Estimated by a model fitted to DFT

Task: estimate the surrogate r²SCAN+rVV10 result for Immm LiC(011) on F-43m GaN(110).
Answer: work of separation 1.51 J/m²

Q: What does surrogate r²SCAN+rVV10 give for LaPt₂ (110) [Fd3̄m] on top of SrTiO₃ (110) [Pm3̄m] (remark: this method failed a lab check: work of separation)?
A: The work of separation is 1.63 J/m².

Task: estimate the surrogate r²SCAN+rVV10 result for W (110) [Im3̄m] on top of SnTe (100) [Fm3̄m] (remark: this method failed a lab check: work of separation).
Answer: work of separation 2.4 J/m²

Q: What does surrogate r²SCAN+rVV10 give for the Sc-terminated aluminium diboride-type ScB₂ (112̄1)/La (001) interface (remark: this method has passed no lab check, and failed one on pairs that react)?
A: The work of separation is 1.88 J/m².

Task: estimate the surrogate r²SCAN+rVV10 result for ZrB₂ (0001) [P6/mmm] on top of Nb₃B₂ (100) [P4/mbm].
Answer: work of separation 5.35 J/m²

Q: What does surrogate r²SCAN+rVV10 give for Pm-3m FeNi3(111) on Pnnm Pd2B(101)?
A: The work of separation is 3.79 J/m².

Q: What does surrogate r²SCAN+rVV10 give for NbIr₃ (100) [Pm3̄m] on top of Li₂O (111) [Fm3̄m] (remark: this method failed a lab check: work of separation)?
A: The work of separation is 1.29 J/m².

Task: estimate the surrogate r²SCAN+rVV10 result for ScGe (111) [Cmcm] on top of NdPO₄ (010) [P2₁/c] (remark: this method failed a lab check: work of separation).
Answer: work of separation 0.89 J/m²

Q: What does surrogate r²SCAN+rVV10 give for Co₂AlSi₂ (112̄0) [P3̄m1] on top of BaPd (010) [Cmcm]?
A: The work of separation is 1.5 J/m².

Q: What does surrogate r²SCAN+rVV10 give for KPrO₂ (101̄4) [R3̄m] on top of PbS (100) [Fm3̄m]?
A: The work of separation is 0.49 J/m².

Task: estimate the surrogate r²SCAN+rVV10 result for MgCu₂ (100) [Fd3̄m] on top of SrSe (100) [Fm3̄m] (remark: this method failed a lab check: work of separation).
Answer: work of separation 0.8 J/m²

Q: What does surrogate r²SCAN+rVV10 give for Fd-3m LaRh2(100) on Pm-3m YbIn(100)?
A: The work of separation is 3.26 J/m².

Q: What does surrogate r²SCAN+rVV10 give for YSi₂ (001) [I4₁/amd] on top of TiO (201̄) [C2/m]?
A: The work of separation is 2.31 J/m².

Q: What does surrogate r²SCAN+rVV10 give for the C49-type HfSi₂ (111)/Tl (0001) interface (remark: this method has passed no lab check, and failed one on pairs that react)?
A: The work of separation is 1.24 J/m².

Task: estimate the surrogate r²SCAN+rVV10 result for the Si₃N₄ (101̄0) (α-silicon nitride type)/Ca (001) interface (remark: this method failed its lab check).
Answer: work of separation 2.82 J/m²

Q: What does surrogate r²SCAN+rVV10 give for BAs (110) [F4̄3m] on top of Sr₂Si (100) [Pnma]?
A: The work of separation is 0.94 J/m².

Task: estimate the surrogate r²SCAN+rVV10 result for Cs₂HgO₂ (001) [I4/mmm] on top of In₂O₃ (100) [Ia3̄].
Answer: work of separation 0.94 J/m²

Task: estimate the surrogate r²SCAN+rVV10 result for MnPS₃ (001) [C2/m] on top of YAlO₃ (110) [Pnma].
Answer: work of separation 0.37 J/m²

Q: What does surrogate r²SCAN+rVV10 give for Pt₅Se₄ (001) [P2₁/c] on top of Nb₃Te (110) [Pm3̄n]?
A: The work of separation is 2.98 J/m².

Q: What does surrogate r²SCAN+rVV10 give for R3m NiS(11-20) on R-3m RbNdSe2(0001) (remark: this method failed a lab check: work of separation)?
A: The work of separation is 0.45 J/m².

Task: estimate the surrogate r²SCAN+rVV10 result for Li₃As (101̄1) [P6₃/mmc] on top of AcOBr (001) [P4/nmm].
Answer: work of separation 0.28 J/m²

Task: estimate the surrogate r²SCAN+rVV10 result for NdOBr (001) [P4/nmm] on top of LiF (100) [Fm3̄m].
Answer: work of separation 0.21 J/m²

Q: What does surrogate r²SCAN+rVV10 give for Mo₂C (101) [Pbcn] on top of MnO₂ (110) [P4₂/mnm] (remark: this method failed a lab check: work of separation)?
A: The work of separation is 2.65 J/m².

Task: estimate the surrogate r²SCAN+rVV10 result for P4/mmm CuAu(101) on P4/nmm WO3(001) (remark: this method failed a lab check: work of separation).
Answer: work of separation 0.61 J/m²

Q: What does surrogate r²SCAN+rVV10 give for VN (100) [Fm3̄m] on top of Nb₃B₄ (001) [Immm]?
A: The work of separation is 3.09 J/m².

Q: What does surrogate r²SCAN+rVV10 give for Zr (0001) [P6₃/mmc] on top of Ga (001) [Cmce]?
A: The work of separation is 3.2 J/m².

Q: What does surrogate r²SCAN+rVV10 give for Ti₃AlC₂ (0001) [P6₃/mmc] on top of InP (111)B [F4̄3m] (remark: this method failed a lab check: work of separation)?
A: The work of separation is 3.66 J/m².

Q: What does surrogate r²SCAN+rVV10 give for Ge (111) [Fd3̄m] on top of Sr₂NI (0001) [R3̄m]?
A: The work of separation is 0.48 J/m².

Q: What does surrogate r²SCAN+rVV10 give for R-3 YI3(0001) on R-3c Fe2O3(0001)?
A: The work of separation is 0.31 J/m².

Task: estimate the surrogate r²SCAN+rVV10 result for Ag₂F (101̄0) [P3̄m1] on top of Ni₂Ge (100) [Pnma].
Answer: work of separation 1.72 J/m²

Task: estimate the surrogate r²SCAN+rVV10 result for Ta₂GaC (0001) [P6₃/mmc] on top of Hf₅Ge₃ (101̄1) [P6₃/mcm].
Answer: work of separation 3.86 J/m²

Q: What does surrogate r²SCAN+rVV10 give for Pm-3m TbZn(100) on P42/nmc Nb4O5(100)?
A: The work of separation is 3.65 J/m².